ScZn on AlGaAs2(001); ML-r2SCAN; interfacial energy per unit area (γ_int): -0.5 J/m2
Ag(110) contact to h-BN monolayer; ML-r2SCAN+rVV10 with HSE06 band edges (remark: this method failed a lab check); n-type SBH: 2.3 eV
a-SiO2/a-HfO2 (V oxide layer); ML-r2SCAN (remark: a learned potential made the glass; this method failed a lab check; the HfO2 is largely crystalline); ΔVth: -0.23 V
In0.3125Ga0.6875As/In0.625Ga0.375As on InP(001); ML-HSE06 + SOC (remark: this method failed a lab check); valence band lineup (In0.3125Ga0.6875As measured from In0.625Ga0.375As): 0.0 eV
Ta5Si3(101) [I4/mcm] on top of ZnWO4(110) [P2/c]; ML-r2SCAN+rVV10 with HSE06 band edges (remark: this method failed a lab check); n-type SBH: 0.5 eV
glassy nickel-zirconium (88 at.% Ni and 12 at.% Zr); ML-r2SCAN (remark: a learned potential made the glass); density: 8.7 g/cc
glassy zinc-boron-phosphorus (69 at.% Zn, 7 at.% B and 24 at.% P); ML-r2SCAN (remark: a learned potential made the glass); E_form: 0.0 eV/atom
PrPt2(100) [Fd-3m] on top of NiF2(100) [P42/mnm]; ML-r2SCAN+rVV10 with HSE06 band edges (remark: this method failed a lab check; 4f levels left out); n-type SBH: 2.4 eV
GaBa3Te4Cl (I4/mcm), (213) face; ML-RPBE; Ead of H using RPBE: 1.0 eV
amorphous Mg73K27 oxynitride with 8% N; ML-r2SCAN+rVV10 (remark: a learned potential made the glass); modulus of elasticity: 75 GPa
Sc7La7Te2S14 (P222); ML-HSE06; estimated band-gap energy: 0.0 eV
TbCr5NiTe15 (C2/m); ML-r2SCAN+rVV10 (remark: 4f levels left out); estimated band-gap energy: 0.0 eV
Nb4AlC3(0001) [P63/mmc] on top of As2Se3(010) [P21/c]; ML-r2SCAN+rVV10 with HSE06 band edges (remark: this method failed a lab check); n-type SBH: 1.3 eV
NiAg4TeO6 (P4/m); ML-HSE06; estimated band-gap energy: 1.5 eV
Ta3GaN6 (Cmc21); ML-r2SCAN (remark: without LO-TO splitting); highest Γ-point phonon frequency: 850 cm⁻¹
SnTiCa2Si2O10 (P-1), Fe replacing Sn (FeSn); ML-r2SCAN with HSE06 band edges (remark: further charges may be stable); acceptor ionization energy (0/1-): 2.0 eV